Estimates from a network trained on simulations for real and hypothetical materials (not calculations)

At the ML-r²SCAN with HSE06's shift level, amorphous 55.8TiO₂–38.9ZrO₂–5.3Al₂O₃ (mol%) (remark: a learned potential made the glass; this method failed a lab check) shows a predicted optical gap E_opt from Tauc extrapolation of 4.20 eV.
At the ML-DFT (r2SCAN) level, Na₂HfS₃ [C2/c, no. 15] shows a static k value of 15.0.
At the ML-r²SCAN on a learned potential's paths level, Pt migration by the vacancy mechanism in Ca2Pt5Rh5 [R3m] (path: the easiest) shows a migration energy ΔE_m of 1.69 eV.
At the ML-DFT (r2SCAN) level, ZnGa₄As₄S [Cm, no. 8] shows a modulus of rigidity of 44.8 GPa.
According to ML-DFT (r2SCAN), the (20-23) surface of RuOs3 [P63/mmc] has a vacuum work function of 5.01 eV.
At the ML-DD-RSH-CAM level, Te vacancy in Zn3SeTe2 [Cc] (remark: further charges may be stable) shows a (-1/0) defect level above the top of the valence band of 1.90 eV.
At the ML-DFT (r2SCAN) level, SrPtSn₂Ge [I4mm, no. 107] shows a plasma frequency ω_p of 4.22 eV.
At the ML-r²SCAN with HSE06 band edges level, the In_Cd defect in SrCaCdN₂ [Cmc2₁, no. 36] (at the allowed chemical potentials that minimize its formation energy) (remark: further charges may be stable) shows an E_form (E_F at midgap) of 0.00 eV.
At the ML-DFT (r2SCAN) level, a Ti₃V gate on SiO₂ (remark: a learned potential made the glass; this method failed a lab check) shows an effective metal work function of 3.75 eV.
According to ML-DFT (r2SCAN), Mg2Al2Se4S [I4] has an effective mass of a hole (m*_h) of 1.32 m₀.
According to ML-DFT (r2SCAN), Sr2Ag3Sn6 [P-62m] has a formation energy of -0.26 eV/atom.
According to ML-r²SCAN with hybrid band edges, the Si₂B₂O₇/GaN insulator-semiconductor interface (remark: a learned potential made the glass; this method failed a lab check) has a conduction band offset (Si₂B₂O₇ minus GaN) of 4.44 eV.
According to ML-DFT (r2SCAN), BaCa2Au6 [Immm] has a predicted electronic band gap of 0.00 eV.
At the ML-r²SCAN with HSE06 band edges level, the V_Zn defect in ZnNiSnO₄ [Imma, no. 74] (remark: further charges may be stable) shows a (-1/0) defect level above the top of the valence band of 0.85 eV.
According to ML-DFT (r2SCAN), Ta₇Nb₁₂Al₄Fe₈(001) [P4/mmm, no. 123] has a surface formation energy of 2.42 J/m^2.
According to ML-r²SCAN+rVV10, RbAs [P2₁/c, no. 14] has a predicted electronic band gap of 0.92 eV.
At the ML-DFT (r2SCAN) level, Na6PtB4O10 [P-1] (at 300 K) shows a κ_L (isotopically pure) of 1.50 W m⁻¹ K⁻¹.
According to ML-hybrid DFT (HSE06), Ba₂SiO₄ [P2₁/c, no. 14] (remark: without LO-TO splitting) has an ω_max(Γ) of 940 cm^-1.
At the ML-r²SCAN+rVV10 level, amorphous Si56Ca30Zr14 oxide (remark: a learned potential made the glass) shows a density (d) of 3.02 g/cm³.
At the ML-r²SCAN+rVV10 with HSE06 band edges level, the S_Se defect in Sb₂S₂Se [R3̄m, no. 166] (at the allowed chemical potentials that minimize its formation energy) (remark: further charges may be stable) shows an E_form (E_F at midgap) of 0.06 eV.
According to ML-DFT (r2SCAN), Cd₄OTe₃(110) [P4̄3m, no. 215] has a surface formation energy of 0.24 J/m^2.
According to ML-DFT (r2SCAN), Li₂SnN₂ [I4̄2d, no. 122] has a predicted electronic band gap of 1.72 eV.
At the ML-r²SCAN+rVV10 level, R-3m LaCuO2(01-12) on P4/nmm PrOCl(001) (remark: this method failed a lab check) shows an ideal work of separation (W_sep) of 0.49 J/m^2.
At the ML model of a learned potential level, amorphous 73.4SiO₂–14.6La₂O₃–12Al₂O₃ (mol%) shows a mass per unit volume of 3.35 g/cm³.
At the ML-DFT (r2SCAN) level, Ba₃BeSb₂O₉ [P1̄, no. 2] shows an optical permittivity ε_opt of 3.63.
According to ML-DFT (r2SCAN), crystalline TaVC2 on amorphous HfSiO4 (remark: a learned potential made the glass) has a work of separation with slabs frozen at the interface geometry of 1.04 J/m^2.
At the ML model of the study of a defect (r²SCAN+rVV10, against HSE06's band edges, with one trapped carrier's self-interaction removed) level, the P_S defect in Ca₁₅GeTe₆S₁₀ [Im3̄m, no. 229] (remark: further charges may be stable) shows a defect formation energy E_f (E_F at midgap, most favorable chemical potentials) of 0.98 eV.
At the ML-r²SCAN with HSE06 band edges level, the RhSn–H-terminated diamond (001) interface (remark: this method failed a lab check) shows a barrier height Φ_Bn of 4.91 eV.
At the ML-r²SCAN, from the Fermi surface level, Ni12S3Br8O2 [P2/m] shows a mean plasma frequency of 1.25 eV.
According to ML-r²SCAN, quasi-harmonic to first order, SbO₂ [Pnma, no. 62] has a mean linear thermal expansion coefficient at 300 K from r2SCAN of 9.4 ppm/K.
At the ML-r²SCAN+rVV10 with HSE06 band edges level, the cubic SrTl (110)/tetragonal Ag₂BaGeS₄ (100) interface (remark: this method failed a lab check) shows a barrier height Φ_Bn of 0.58 eV.
According to ML-r²SCAN+rVV10 with HSE06 band edges, hexagonal CdS (101̄0) grown on tetragonal InGaP₂ (100) [zincblende (110)] has a valence band offset E_v(CdS) − E_v(InGaP₂) of -0.94 eV.